// Lu₀.₂₉Sc₀.₇₁FeO₃: ML-estimated band gap is 2.22 eV
// Cs2 Hg6 Se7: ML-estimated band gap is 1.05 eV
// Al₀.₁₃₅In₀.₄₉₅B₀.₀₀₅Ga₀.₃₆₅P: ML-estimated band gap is 1.86 eV
// InAs0.15P0.85: ML-estimated band gap is 0.35 eV
// Eu1 H3 K1: ML-estimated band gap is 2.60 eV
// H8 In1 N4 Rb1 [P4/n, No. 85]: ML-estimated out-of-plane lattice constant is 8.55 Å
// Al1 Ba2 Lu1 Te5: ML-estimated band gap is 1.42 eV
// In(HO)3 (P63/m): ML-estimated lattice constant a is 10.4 Å
// As1 Sb1 Sr2 Zn1: ML-estimated band gap is 1.14 eV
// Al1 Mo1 Rh2: ML-estimated Debye temperature θ_D is 452 kelvin
// LaGa2Co2: ML-estimated electrical resistivity is 164 μΩ-cm
// CdPSe2Cl: ML-estimated atomic volume is 25 Å³